Estimates from a network trained on simulations for possibly hypothetical materials (not first-principles results).

* Sr$_2$Ca$_5$Al$_2$Si$_6$O$_{22}$ in P$\bar{1}$: ML-DD-RSH-CAM with spin-orbit coupling estimated bandgap 8.88 eV
* LaAl$_2$Sb$_3$ in Cmc2$_1$: ML-HSE06 hybrid DFT estimated bandgap 0.61 eV